# Machine-learning estimates for possibly hypothetical materials (not calculations)

ML-r2SCAN+rVV10 run on NaF (100) deposited on Rb2PtS2 (013), coincidence cell 3 (remark: this method failed a lab check) finished: work of separation W_sep = 0.35 J/m²
ML-r2SCAN run on Pd3ScS4 (space group Pm-3n), neutral Pd vacancy, Pd-rich finished: ΔEf = 0.87 eV
ML-r2SCAN+rVV10 with HSE06 band edges run on Ni3C (01-12)/GdNbO4 (010) interface (remark: this method failed a lab check; 4f levels left out) finished: ΦBn = 0.86 eV
ML-r2SCAN+U and HSE06 run on hexagonal CoO9Sr3Ta2 (space group No. 189) finished: static dielectric constant ε0 = 35.6
ML-r2SCAN run on trigonal Bi2S2Se (space group No. 150), temperature: 300 finished: isotope-pure κph at room temperature, averaged over directions (BTE, r2SCAN) = 1.32 W/(m K)
ML-r2SCAN run on orthorhombic AlMg3Sn2 (space group No. 65) finished: E_f = -0.02 eV per atom
an ML model of the study of adsorption in HSE06+D4 (starting from r2SCAN's structures) run on orthorhombic LaSi2 (space group No. 63), (111) surface plane finished: sulfur adsorption energy E_ads at the HSE06-D4 level = -1.85 eV
ML-r2SCAN run on orthorhombic C5Mo6 (space group No. 51), (100) surface plane finished: r2SCAN-calculated hydrogen adsorption energy ΔE_H = -0.66 eV
ML-r2SCAN+U, with HSE06's ε∞ run on orthorhombic BiFeO3 (space group No. 62) finished: static dielectric constant ε0 = 76
ML-HSE06 with spin–orbit coupling run on In0.75Ga0.25As/MgSe on In0.375Al0.625As(001) (remark: this method failed a lab check) finished: ΔEc (MgSe relative to In0.75Ga0.25As) = 1.12 eV
ML-r2SCAN run on amorphous Si46Al45Sr9 oxide (remark: a learned potential made the glass) finished: zero-frequency dielectric constant = 6.27
ML-r2SCAN+rVV10 run on MgI2 (0001) deposited on RuO2 (110) (remark: this method failed a lab check) finished: work of separation W_sep = 0.30 J/m²
ML-r2SCAN+rVV10 run on Sn (100) deposited on PtGeSe (010) (remark: this method failed a lab check) finished: work of separation W_sep = 1.00 J/m²
ML-r2SCAN run on rhombohedral AgNa3S3 (space group No. 148) finished: E_f = -0.84 eV per atom
ML-r2SCAN with HSE06's shift run on amorphous Si80Al11Hf9 oxide (remark: a learned potential made the glass; this method failed a lab check) finished: predicted optical band gap (Tauc) = 6.52 eV
ML-r2SCAN, quasi-harmonic to first order run on orthorhombic CSc (space group No. 71) finished: direction-averaged linear expansion coefficient αL(300 K) computed with the r2SCAN functional = 6.9 ppm/K
ML-r2SCAN+rVV10 run on tetragonal Bi2CaMg (space group No. 139) finished: E_f = -0.63 eV per atom
ML-r2SCAN run on orthorhombic InNiZr (space group No. 51), (011) surface plane finished: workfunction = 4.05 eV
an ML model of the study of a defect (r2SCAN+rVV10, against HSE06's band edges, with one trapped carrier's self-interaction removed) run on AgMg2GaTe4 (space group I-42m), interstitial Li (remark: further charges may be stable) finished: formation energy of the defect with the Fermi level at mid-gap, under growth conditions that favour it = 0.69 eV
ML-r2SCAN+rVV10 run on Mg2Ge (111) deposited on trigonal GeO2 (10-10) (remark: this method failed a lab check) finished: work of separation W_sep = 2.22 J/m²
ML-r2SCAN+rVV10 run on amorphous C50B50 (mass density 3.042 g cm⁻³) (remark: a learned potential made the glass) finished: E-modulus = 607 GPa
ML-r2SCAN run on tetragonal O4Sn2W (space group No. 132), (112) surface plane finished: workfunction = 4.04 eV
ML-r2SCAN+rVV10 with HSE06 band edges run on NaBr (100)/CsS (101), coincidence cell 3 finished: ΔEv (NaBr relative to CsS) = -2.34 eV
ML-r2SCAN0 run on monoclinic Ba2O8Ti3 (space group No. 14) finished: static dielectric constant ε0 = 23.5
ML-PBEsol run on triclinic Ni3Pt7 (space group No. 2) finished: bulk modulus B0 = 259 GPa
ML-r2SCAN run on amorphous Co67Si16Ta7Fe10 (remark: a learned potential made the glass; the modulus is about 15% above a fully relaxed glass's) finished: E-modulus = 173 GPa
ML-r2SCAN+rVV10 with HSE06 band edges run on Al (111)/Sr-terminated orthorhombic perovskite-structured SrHfO3 (101) interface finished: ΦBn = 1.46 eV
ML-r2SCAN+rVV10 with HSE06 band edges run on CoSi2 (110)/monolayer WSe2 junction (remark: this method failed a lab check) finished: ΦBn = 0.86 eV
an ML model of a learned potential run on amorphous As82Y12Ti6 oxide finished: dens. = 3.75 g/cm^3
ML-r2SCAN+rVV10 run on Ba2Ge4Te3Se7 (space group Cc) finished: isotope-pure κph at room temperature, averaged over directions (BTE, r2SCAN) = 0.297 W/(m K)
ML-r2SCAN+U on a learned potential's paths run on orthorhombic NiO3Th (space group No. 62), O vacancy hopping, path: the easiest finished: migration barrier Em = 0.62 eV
ML-r2SCAN+U run on AlCrO3 (space group R-3), (0001) surface finished: surface energy γ = 1.76 J/m²